Surrogate-model predictions

L12 CuAu$_{3}$(100) on cubic BaS(100) was studied in ML-predicted r²SCAN+rVV10 (remark: this method failed a lab check: work of separation), where its work of separation equals 1 J m-2.

I4/mmm Ba3In2O6(001) on I-42m Cu2ZnSiTe4(001) was studied in ML-predicted r²SCAN+rVV10, where its work of separation equals 0.8 J m-2.

Within ML-predicted r²SCAN+rVV10, β-Mo$_{2}$N(001) on cubic RbGeI$_{3}$(100) (remark: this method failed a lab check: work of separation) is found to have a work of separation of 1.4 J m-2.

α-Pa(101) on orthorhombic MgGeN$_{2}$(010) was studied in ML-predicted r²SCAN+rVV10 (remark: this method failed a lab check: work of separation), where its work of separation equals 3.4 J m-2.

hexagonal Cd(0001) on hexagonal YB$_{2}$(10$\bar{1}$0) was studied in ML-predicted r²SCAN+rVV10, where its work of separation equals 1.9 J m-2.

Pm-3m ScAl3(100) on I4mm BaSrTi2O6(110) [perovskite (100)] was studied in ML-predicted r²SCAN+rVV10 (remark: this method failed a lab check: work of separation), where its work of separation equals 2.3 J m-2.

Within ML-predicted r²SCAN+rVV10, hexagonal Ti(0001) on hexagonal Sr(10$\bar{1}$1) is found to have a work of separation of 1.8 J m-2.

Within ML-predicted r²SCAN+rVV10, Pnnm CuSe2(101) on P42/nmc ZrO2(101) (remark: this method failed a lab check: work of separation) is found to have a work of separation of 0.4 J m-2.

Within ML-predicted r²SCAN+rVV10, Fm-3m Ac(111) on Fm-3m NaBr(110) (remark: this method failed a lab check: work of separation) is found to have a work of separation of 0.5 J m-2.

Within ML-predicted r²SCAN+rVV10, cubic La(100) on tetragonal BaNb$_{4}$O$_{6}$(001) is found to have a work of separation of 2.5 J m-2.

Within ML-predicted r²SCAN+rVV10, hexagonal Hf(10$\bar{1}$1) on tetragonal Ta$_{2}$B(101) is found to have a work of separation of 4.3 J m-2.

bcc Mo(111) on rhombohedral Ti$_{5}$Al$_{2}$C$_{3}$(0001) was studied in ML-predicted r²SCAN+rVV10, where its work of separation equals 4.1 J m-2.

hexagonal Zr$_{5}$Si$_{3}$(0001) on cubic AlP(111)A was studied in ML-predicted r²SCAN+rVV10 (remark: this method failed a lab check: work of separation), where its work of separation equals 2.8 J m-2.

Within ML-predicted r²SCAN+rVV10, CuPd(110) on Mo2C(110) (ζ-Fe2N structure) (remark: this method has passed no lab check, and failed one on pairs that react) is found to have a work of separation of 3.8 J m-2.

Within ML-predicted r²SCAN+rVV10, trigonal Sc$_{2}$C(0001) on cubic RhSi(111) is found to have a work of separation of 4 J m-2.

Within ML-predicted r²SCAN+rVV10, Pm-3m Ni3Si(111) on I-4 Ni3P(101) is found to have a work of separation of 3.8 J m-2.

cubic LaPt$_{2}$(100) on cubic LaMg(110) was studied in ML-predicted r²SCAN+rVV10, where its work of separation equals 2.4 J m-2.

Within ML-predicted r²SCAN+rVV10, L12 HfIr$_{3}$(111) on orthorhombic IrSi(010) is found to have a work of separation of 4.5 J m-2.

cubic Rb$_{2}$O(100) on trigonal BaMg$_{2}$Sb$_{2}$(10$\bar{1}$1) was studied in ML-predicted r²SCAN+rVV10, where its work of separation equals 0.3 J m-2.

TiN(001) on NaF(110) (rock salt structure) was studied in ML-predicted r²SCAN+rVV10 (remark: this method failed a lab check: a work of adhesion's change between two substrates), where its work of separation equals 0.7 J m-2.

cubic thorium monoselenide (100) on rhombohedral RbLaS2(10-14) was studied in ML-predicted r²SCAN+rVV10 (remark: this method failed a lab check: work of separation), where its work of separation equals 0.4 J m-2.

Within ML-predicted r²SCAN+rVV10, Cmcm Zr3AlN(010) on Fm-3m NaF(100) (remark: this method failed a lab check: work of separation) is found to have a work of separation of 0.8 J m-2.

Within ML-predicted r²SCAN+rVV10, rhombohedral BaTiO$_{3}$(11$\bar{2}$0) on tetragonal CuAlSe$_{2}$(103) is found to have a work of separation of 0.7 J m-2.

orthorhombic LaRh(010) on cubic ZrMo$_{2}$(100) was studied in ML-predicted r²SCAN+rVV10, where its work of separation equals 2.7 J m-2.

Within ML-predicted r²SCAN+rVV10, orthorhombic Zr$_{3}$AlN(001) on cubic KCl(100) (remark: this method failed a lab check: work of separation) is found to have a work of separation of 0.5 J m-2.

Within ML-predicted r²SCAN+rVV10, fcc Pt(100) on cubic GaAs(110) (remark: this method failed a lab check: work of separation) is found to have a work of separation of 3.1 J m-2.

cubic BeS(110) on perovskite KMgH$_{3}$(110) was studied in ML-predicted r²SCAN+rVV10, where its work of separation equals 1.1 J m-2.

B2 TiTc(111) on hexagonal YGa$_{2}$(0001) was studied in ML-predicted r²SCAN+rVV10, where its work of separation equals 4.6 J m-2.

cubic VH$_{2}$(110) on hexagonal BeO(11$\bar{2}$0) was studied in ML-predicted r²SCAN+rVV10 (remark: this method failed a lab check: work of separation), where its work of separation equals 0.6 J m-2.

Within ML-predicted r²SCAN+rVV10, hexagonal Nb$_{2}$GaC(0001) on perovskite CaSnO$_{3}$(001) (remark: this method failed a lab check: work of separation) is found to have a work of separation of 3.9 J m-2.

R-3m CuCrO2(1-102) on Pa-3 PtP2(100) was studied in ML-predicted r²SCAN+rVV10, where its work of separation equals 1.3 J m-2.

Within ML-predicted r²SCAN+rVV10, P63/mmc Ho(10-10) on I-42d CaGeN2(110) (remark: this method failed a lab check: work of separation) is found to have a work of separation of 2.7 J m-2.